Surrogate-model predictions (not simulated directly):

[ML-r2SCAN+rVV10 with HSE06 band edges] tetragonal zirconium dihydride (101) on a rhombohedral KYS2 (10-14) substrate (remark: this method failed a lab check): electron barrier = 0.57 eV
[ML-HSE06 hybrid DFT] GaPd3Mg6 (Cmc2_1): predicted band gap = 0.00 eV